Output of a DFT surrogate for known or invented materials:

With ML-HSE06 hybrid DFT, we obtain for Mn10Si7Mo5O14 (P63/m) a predicted lowest direct bandgap of 1.43 eV.

Calculations on trigonal SrRhAsO6 (P312, No. 149) with ML-HSE06 hybrid DFT yield a predicted lowest direct bandgap of 1.61 eV.

With ML-HSE06 hybrid DFT, we obtain for monoclinic Cs2SiB4S9 (C2, No. 5) a predicted lowest direct bandgap of 3.77 eV.

Calculations on triclinic C26H16N8O2 (P-1, No. 2) with ML-HSE06 hybrid DFT yield a predicted lowest direct bandgap of 2.70 eV.

Calculations on CaSn2S3 (Immm) with ML-r2SCAN+rVV10 yield a predicted lowest direct bandgap of 0.73 eV.

With ML-r2SCANh, we obtain for orthorhombic lanthanum niobate (LaNbO4) (Cmc2_1, No. 36) a predicted lowest direct bandgap of 4.45 eV.

Calculations on KGd2F7 (Cmmm) with ML-r2SCAN meta-GGA yield a predicted lowest direct bandgap of 6.45 eV.

With ML-GW (G0W0@HSE06), we obtain for Sb2O3 (Fdd2) a predicted lowest direct bandgap of 4.36 eV.

With ML-r2SCAN+rVV10, we obtain for monoclinic CuPtCl6 (C2/m, No. 12) a predicted lowest direct bandgap of 0.64 eV.

With ML-HSE06 hybrid DFT, we obtain for monoclinic CdHfNb2O8 (C2/c, No. 15) a predicted lowest direct bandgap of 5.06 eV.

With ML-HSE06 hybrid DFT, we obtain for orthorhombic NaDyZnTe3 (Pnma, No. 62) (remark: 4f levels left out) a predicted lowest direct bandgap of 1.97 eV.

Calculations on monoclinic RbAlP2Se6S (C2, No. 5) with ML-HSE06 hybrid DFT yield a predicted lowest direct bandgap of 2.61 eV.

With ML-r2SCAN meta-GGA, we obtain for triclinic Li2BeSiTeSe3 (P1, No. 1) a predicted lowest direct bandgap of 2.69 eV.

With ML-HSE06 hybrid DFT, we obtain for PbAsN3 (P21) a predicted lowest direct bandgap of 2.85 eV.

Calculations on Ba4Na6Te6Se3 (I41md) with ML-HSE06 hybrid DFT yield a predicted lowest direct bandgap of 1.19 eV.

With ML-r2SCAN+rVV10, we obtain for tetragonal TlSr2Br5 (I4/mcm, No. 140) a predicted lowest direct bandgap of 4.18 eV.

With ML-HSE06 hybrid DFT, we obtain for tetragonal Li3ReH8 (I-42m, No. 121) a predicted lowest direct bandgap of 4.02 eV.

With ML-HSE06 hybrid DFT, we obtain for triclinic ZnAl6SiP8 (P-1, No. 2) a predicted lowest direct bandgap of 2.36 eV.

With ML-HSE06 hybrid DFT, we obtain for orthorhombic Mg5InAgS10 (Immm, No. 71) a predicted lowest direct bandgap of 1.42 eV.

Calculations on trigonal Sb2O2ClBr3 (P3m1, No. 156) with ML-HSE06 hybrid DFT yield a predicted lowest direct bandgap of 2.43 eV.

With ML-HSE06 hybrid DFT, we obtain for tetragonal Cs2LiOsO6 (P-42_1m, No. 113) a predicted lowest direct bandgap of 1.97 eV.

Calculations on triclinic C18H10FeN4 (P-1, No. 2) with ML-r2SCAN+rVV10 yield a predicted lowest direct bandgap of 1.63 eV.

Calculations on SrZn2Be2Te5 (I-42d) with ML-r2SCAN+rVV10 yield a predicted lowest direct bandgap of 1.87 eV.

With ML-r2SCAN meta-GGA, we obtain for monoclinic MgCdBe2Se4 (Pc, No. 7) a predicted lowest direct bandgap of 3.03 eV.

Calculations on triclinic Ge18H10BrFNNiS10 (P1, No. 1) with ML-r2SCAN+rVV10 yield a predicted lowest direct bandgap of 0.72 eV.

Calculations on monoclinic K2PbHfS4 (C2/c, No. 15) with ML-HSE06 hybrid DFT yield a predicted lowest direct bandgap of 2.53 eV.

With ML-r2SCAN+U, we obtain for rhombohedral NiIn2TiO6 (R-3, No. 148) a predicted lowest direct bandgap of 2.97 eV.

With ML-HSE06 hybrid DFT, we obtain for In2Mn3O8 (C2/m) a predicted lowest direct bandgap of 2.35 eV.

With ML-r2SCAN+rVV10, we obtain for rhombohedral Li4BaBi2 (R-3m, No. 166) a predicted lowest direct bandgap of 1.16 eV.

Calculations on triclinic Ni2W3O11 (P-1, No. 2) with ML-r2SCAN+U+rVV10 yield a predicted lowest direct bandgap of 2.89 eV.

With ML-r2SCAN+rVV10, we obtain for tetragonal Lu(GeH4)4 (P4_2/nmc, No. 137) a predicted lowest direct bandgap of 3.13 eV.

Calculations on tetragonal AgIn3P2Te2 (P-4m2, No. 115) with ML-GW (G0W0@r2SCAN) yield a predicted lowest direct bandgap of 0.68 eV.